Neural-network predictions for known or invented materials (not calculations):

Calculations on Cs₆Li₃Pa₃Te₄Se₈ (space group P1̄) with ML-r²SCAN with spin–orbit coupling yield a r2SCAN E_g w/ SOC of 1.0 eV.

With ML-r²SCAN with spin–orbit coupling, we obtain for gallium fluoride (GaF₃) (space group Cmcm) a r2SCAN E_g w/ SOC of 6.4 eV.

With ML-r²SCAN with spin–orbit coupling, we obtain for Cs₂AgPI₆ (space group Fm3̄m) a r2SCAN E_g w/ SOC of 0.3 eV.

Calculations on CaGe₂O₅ (space group C2/c) with ML-r²SCAN with spin–orbit coupling yield a r2SCAN E_g w/ SOC of 3.5 eV.

Calculations on Sr₃Zn₆Si₄TeO₂₀ (space group C2/m) with ML-r²SCAN with spin–orbit coupling yield a r2SCAN E_g w/ SOC of 3.5 eV.

With ML-r²SCAN with spin–orbit coupling, we obtain for Y₆NiS₁₀ (space group P1̄) a r2SCAN E_g w/ SOC of 1.1 eV.

Calculations on Cs₃Sr₃BeRh₃F₂₀ (space group Cm) with ML-r²SCAN with spin–orbit coupling yield a r2SCAN E_g w/ SOC of 1.9 eV.

Calculations on NaLa₅Si₄ON₁₀ (space group P1) with ML-r²SCAN with spin–orbit coupling yield a r2SCAN E_g w/ SOC of 2.7 eV.

With ML-r²SCAN with spin–orbit coupling, we obtain for Al₃RuO₆ (space group R32) a r2SCAN E_g w/ SOC of 0.6 eV.

Calculations on Li₃SbSe₃ (space group R3c) with ML-r²SCAN with spin–orbit coupling yield a r2SCAN E_g w/ SOC of 2.3 eV.

With ML-r²SCAN with spin–orbit coupling, we obtain for potassium molybdate (K₂MoO₄) (space group C2/m) a r2SCAN E_g w/ SOC of 5.0 eV.

Calculations on MgB2C2 (space group Pnnm) with ML-r²SCAN with spin–orbit coupling yield a r2SCAN E_g w/ SOC of 1.5 eV.

With ML-r²SCAN with spin–orbit coupling, we obtain for CaSbTe2F (space group P4/nmm) a r2SCAN E_g w/ SOC of 0.1 eV.

With ML-r²SCAN with spin–orbit coupling, we obtain for SrUO₂(SeO₃)₂ (space group I4mm) a r2SCAN E_g w/ SOC of 2.1 eV.

With ML-r²SCAN with spin–orbit coupling, we obtain for TaTi3Ge7O22 (space group P31m) a r2SCAN E_g w/ SOC of 0.4 eV.

With ML-r²SCAN with spin–orbit coupling, we obtain for InSnS₃ (space group P3̄1m) a r2SCAN E_g w/ SOC of 1.0 eV.